Estimates, from a fitted model

Each compound, then its ML-estimated Debye θ [K]
Na₂YbF₅ = 358
RuCu = 392
ReAs = 312
W₄V₂O₁₃ = 470
YGe₃Ru [Cmmm] = 304
VSn = 344
Ir₀.₅₈Rh₀.₃₆Sr₀.₄Se₁.₆ = 205
LuPt2 [Fd-3m] = 247
AuSCl = 130
Re₃Ge₆.₅₅Ga₀.₄₅ = 429
LaPd3Ru4O12 = 459
Cd₂SnH [I-4m2] = 153
CaFe₂S₂O = 325
Cr0.2Os0.8 = 451
V₀.₇Ta₀.₃ = 296
La3Zn20P6 [Fm-3m] = 326